This document contains no calculations or measurements, only machine-learned estimates of what each named method would give. Some random noise has been added.

Note that the surrogate r²SCAN interfacial segregation energy (energy at the preferred interface site, taking the semiconductor interior as zero) for substitutional B at an interface site in the Pt₂Si/Si(111) stack (remark: an idealized interface) is 0.7 eV.
The entry for an interstitial C atom at the Y/Si(111) interface (remark: an idealized interface) records the surrogate r²SCAN dopant segregation energy (positive if the dopant prefers the semiconductor interior to every interface site) as -3.4 eV.
The surrogate r²SCAN result for the segregation energy of an extra F atom between lattice sites at the interface between EuSi₂ and Si(110) (remark: an idealized interface) is -2.96 eV.
Applied to one H atom in an interstitial position at the WSi₂/Ge(001) interface (remark: an idealized interface), surrogate r²SCAN gives the dopant segregation energy (best interface site relative to the semiconductor interior, negative if the interface is preferred) as -1.67 eV.
[surrogate r²SCAN] The segregation energy (negative when the best interface site is more stable than a site inside the semiconductor) for a single O interstitial placed at the In-on-Si(110) interface (remark: an idealized interface) is about -0.6 eV.
The surrogate r²SCAN number for the segregation energy per dopant atom of Pt at an interstitial site at the boundary between Si(001) and a film of NiGe (remark: an idealized interface) is -2.84 eV.
The short answer is that the surrogate r²SCAN best-site segregation energy (interface minus semiconductor interior) for the B_i defect at the boundary between Ge(111) and a film of La (fcc) (remark: an idealized interface) is -3.5 eV.
